Source of all values: a machine-learned model estimating the named method's output, not calculations or measurements. Some random noise has been added.

The relaxed interfacial work of separation that estimated r2SCAN+rVV10 assigns to the Na (110)/TaN (001) (rock salt type) interface with H at 1.7 atoms per nm² (remark: this method has passed no lab check, and failed one on pairs that react) is about 0.96 J/m2.
The estimated DFT-r2SCAN relaxed film-substrate work of separation for the Ir (111)/rutile-type RuO2 (110) interface after the addition of Ti impurities at 8.9e14 cm⁻² (remark: not checked against measurements) is about 3.17 J/m2.
If estimated DFT-r2SCAN is used for the Sb (0001)/tugarinovite-type MoO2 (010) stack with 1.1e15 O atoms per square centimetre between the layers (remark: not checked against measurements), the resulting impurity-modified work of separation is about 0.1 J/m2.
The separation energy per unit area (after relaxation, impurity kept on the side that minimizes the energy) obtained with estimated r2SCAN+rVV10 for the interface between Ru (0001) and δ-MoN-type MoN (10-10) containing Cl at 0.80 monolayer coverage (remark: this method has passed no lab check, and failed one on pairs that react) is 3.3 J/m2.
